Surrogate-model predictions (not calculations).

Compound; Method; Electron barrier [eV]
Sc2Si2O7 (110) with a TiN (001) overlayer; ML-r2SCAN+rVV10 with HSE06 band edges; 1.25
WO3 (001) with a W (110) overlayer; ML-r2SCAN+rVV10 with HSE06 band edges; 0.04
Sc(0001) on TiO2(100) (rutile structure); ML-r2SCAN+rVV10 with HSE06 band edges; 0.30
Re(0001) on Ti-ended PbTiO3(100) (tetragonal perovskite structure); ML-r2SCAN+rVV10 with HSE06 band edges; 0.62